Estimates for ideal, clean interfaces

[estimated r2SCAN+rVV10] hexagonal SrP(10-10) on cubic UO3(110): work of separation = 1.93 J/m²
[estimated r2SCAN+rVV10] cubic PaIr3(100) on hexagonal Cd(0001): work of separation = 3.05 J/m²